Properties predicted by machine learning for possibly hypothetical materials:

ML-DFT (r2SCAN) predicts that amorphous Y-Sc-Si-O (cation ratio Y:Sc:Si = 58:24:18) (remark: a learned potential made the glass) has an estimated bandgap energy with band tails included of 4.26 eV.

ML-r2SCAN+rVV10 predicts that single-layer phosphorene on an Al(110) electrode has a work per unit area to rigidly separate the interface of 0.93 J m-2.

ML-DFT (r2SCAN) predicts that Ba3Y6Zr6Si8 in P-31c has an elastic shear modulus of 35.3 GPa.

ML-DFT (r2SCAN) predicts that amorphous Fe-Co-P-B (41 at.% Co, 9 at.% P and 6 at.% B, balance Fe) (remark: a learned potential made the glass; the modulus is about 15% above a fully relaxed glass's) has a Young's modulus of 156 GPa.

ML-r2SCAN with hybrid band edges predicts that SiGe3 covered by amorphous Ca0.9Al0.1O1.05 (remark: a learned potential made the glass; this method failed a lab check) has a CBO (Ca0.9Al0.1O1.05 relative to SiGe3) of 1.92 eV.

ML-DFT (r2SCAN) gives MnTh2CN2 in Immm an elastic shear modulus of 104 GPa.

ML-hybrid DFT (HSE06) predicts that AgZn2ScS4 in Cm has an optical dielectric constant of 5.55.

ML-DFT (r2SCAN) predicts that Sc3Pt2Mg in P4/mmm has an elastic shear modulus of 40.9 GPa.

ML-DFT (r2SCAN) predicts that a-SiO2/a-HfO2 (oxide layer: 50% Dy + 50% In) (remark: a learned potential made the glass; this method failed a lab check; the HfO2 is largely crystalline) has a V_t shift of -0.249 V.

ML-r2SCAN+rVV10 predicts that amorphous Si-Al-Sr-O (cation ratio Si:Al:Sr = 84:9:7) (remark: a learned potential made the glass) has a formation energy E_f of -3.02 eV per atom.

ML-DFT (r2SCAN) gives the (100) surface of TaW3Si4 in Pmm2 a specific surface energy of 2.31 J m-2.

ML-r2SCAN+rVV10 with HSE06 band edges gives interstitial O in Hf7TeO16 in P1 (remark: further charges may be stable) a (0/−) thermodynamic transition level above the valence band edge of 1.32 eV.

ML-HSE06 + SOC predicts that the In0.3125Ga0.6875As0.25Sb0.75/In0.6875Al0.3125As0.75Sb0.25 heterojunction, coherently strained to (001)-oriented GaAs (remark: this method failed a lab check) has a valence-band edge of In0.3125Ga0.6875As0.25Sb0.75 above that of In0.6875Al0.3125As0.75Sb0.25 of 0.56 eV.

ML-r2SCAN with HSE06 band edges gives an oxygen vacancy in Cs2MnV2O6Br2 in Cmm2 (at the allowed chemical potentials that minimize its formation energy) (remark: further charges may be stable) a defect formation energy at mid-gap of 1.39 eV.

ML-DFT (r2SCAN) gives Tb(SeO3)F in Pnma (T/K = 300) a lattice thermal conductivity without isotope scattering of 2.46 W m⁻¹ K⁻¹.

ML-r2SCAN+rVV10 predicts that single-layer Sb2Te3 on a NbC(100) electrode has a work per unit area to rigidly separate the interface of 0.68 J m-2.

ML-DFT (r2SCAN) gives amorphous Ge-Zn-O (cation ratio Ge:Zn = 73:27) (remark: a learned potential made the glass) an ε(0) of 8.3.

ML-r2SCAN+rVV10 with HSE06 band edges gives a germanium antisite on the strontium site in Sr3GeSe4 in I-43m (at the allowed chemical potentials that minimize its formation energy) (remark: further charges may be stable) a defect formation energy at mid-gap of 0.44 eV.

ML-r2SCAN+rVV10 with HSE06 band edges gives the Ag3Sn(100)/LaNbO4(110) contact (remark: this method failed a lab check) a Schottky barrier to the conduction band of 2.53 eV.

ML-DFT (r2SCAN) predicts that V2B3 on BeTe(110) has a specific interfacial energy of 2.09 J m-2.

ML-DFT (r2SCAN) gives a crystalline HfTaN2/amorphous Al2O3 gate stack (remark: a learned potential made the glass; this method failed a lab check) a gate electrode EWF of 4.61 eV.

ML-HSE06 on a learned potential's paths predicts that Te migration by the vacancy mechanism in Te2ZnGeS4 in I-42m (charge: 1, path: the easiest) has a diffusion energy barrier of 0.93 eV.

ML-HSE06 + SOC predicts that the Zn0.375Cd0.625Se/Zn0.125Mg0.875S0.375Se0.625 heterojunction, coherently strained to (001)-oriented InP (remark: this method failed a lab check) has a valence-band edge of Zn0.375Cd0.625Se above that of Zn0.125Mg0.875S0.375Se0.625 of 0.87 eV.

ML-r2SCAN+D3 predicts that amorphous Se-Ge-Si (21 at.% Ge and 14 at.% Si, balance Se) (remark: a learned potential made the glass) has an energy of formation of -0.27 eV per atom.